Rough figures, taken from calculations and perturbed at random

Formula	Symmetry	System	Functional	Remark	Result
InGaAs2	-	0 state of interstitial C atoms, ordered zinc-blende, unpaired electrons: 2	approximate HSE06	The search reached its limit of time before it had tried every likely hop, so a lower path is likelier than usual; In r2SCAN, with 0 unpaired electrons, a form that isn't compact lies up to 0.2 eV below the one that the barrier counts from; In r2SCAN, at the highest saddle, a mostly filled level lies 0.22 eV above the host's conduction edge, so with that method's gap the defect may not hold this charge there; In HSE06 the form with 0 unpaired electrons is 0.08 eV lower, and its own barrier is 0.68 eV	kinetic barrier to long-range diffusion (within the (0 0 1) plane) 1.21 eV
zinc-blende GaAs	-	Sn on interstitial sites in the +2 charge state	approximate HSE06	-	kinetic barrier to long-range diffusion (in all three dimensions) 1.5 eV
C	Fd-3m	N(C) diffusing via V(C) [0], diamond-cubic, unpaired electrons: 1	approximate r2SCAN	-	migration barrier (in all three dimensions) 4.98 eV
fcc Ir	-	Co_Ir bound to a nearest-neighbour Ir vacancy	approximate r2SCAN	-	rate-limiting migration barrier (in all three dimensions) 2.94 eV